Machine-learning estimates, not calculations

At the surrogate HSE06 level, substitutional Fe on the Al sublattice next to Ti at an Al site in corundum (Al2O3) shows a binding energy for Fe_Al(0) + Ti_Al(0) → Fe_Al–Ti_Al(0) of 0.62 eV.
According to ML-HSE06, a Cu atom occupying a Ge site paired with N at an O site in α-quartz GeO2 has a binding energy evaluated at the host's own trapped hole's level of 3.53 eV.
At the surrogate HSE06 level, a single N interstitial in the first coordination shell of the F interstitial in 4H-SiC in P63mc (remark: shallow levels aren't counted) shows a transition level below conduction band (-1/-2) of 0.77 eV.
At the estimated HSE06 level, the P_O–V_O complex, q = -1 in bixbyite Y2O3 shows a diffusion barrier of 2.67 eV.
According to ML-estimated HSE06, the 1NN complex of substitutional Ge on the Cd site with substitutional Sc on the Cd site in zinc-blende CdTe in F-43m has a binding energy with the Fermi level at the valence band's top of -0.45 eV.
According to ML-estimated HSE06, Cl on As's site next to In on Ga's site in zinc-blende GaAs has a neutral complex dissociation energy of 0.42 eV.
According to ML-estimated HSE06, Cl on O's site next to N on O's site in hexagonal La2O3 (remark: shallow levels aren't counted) has a charge transition level (+3/+2) below the conduction band minimum of 3.4 eV.
At the ML-HSE06 level, C at an O site next to interstitial O in β-Ga2O3 shows a binding energy with pair and constituents neutral of 2.03 eV.